# Estimates from a network trained on simulations for known or invented materials (not first-principles results)

[ML-r²SCAN on a learned potential's paths] cubic Y in Pm-3n, Y vacancy migration, path: the easiest: migration barrier = 0.45 eV
[ML-r²SCAN+rVV10 on a learned potential's paths] monoclinic NaZnSnSb in P21, Zn vacancy migration, ion charge: 3, path: the easiest: migration barrier = 0.78 eV
[ML-r²SCAN on a learned potential's paths] tetragonal MgZn4Se5 in I41/a, Se_i migration, path: the easiest: migration barrier = 0.27 eV
[ML-r²SCAN+rVV10 on a learned potential's paths] orthorhombic BaMg2Se3 in Cmcm, Se vacancy migration, ion charge: -2, path: the easiest: migration barrier = 0.93 eV
[ML-r²SCAN on a learned potential's paths] Fr2PtH6 in Fm-3m, Fr migration by the interstitial mechanism, path: the easiest: migration barrier = 0.46 eV
[ML-HSE06 on a learned potential's paths] Fr2PdBi2 in Cmcm, Bi migration by the interstitial mechanism, path: the easiest: migration barrier = 0.36 eV
[ML-r²SCAN on a learned potential's paths] monoclinic Ni2CoS6 in P21/c, Ni_i migration, ion charge: 1, path: the easiest: migration barrier = 0.72 eV
[ML-r²SCAN+rVV10 on a learned potential's paths] Ba12IrY5 in C2/m, Ba migration by the interstitial mechanism, path: the easiest: migration barrier = 0.31 eV